Machine-learning estimates for materials that may not exist

We ran ML-r²SCAN+rVV10 on Ag$_{2}$MnGa$_{3}$Te (silver manganese gallium telluride) (space group P2$_{1}$/c) and found that its total DOS at the Fermi energy is 0.278 per eV per atom.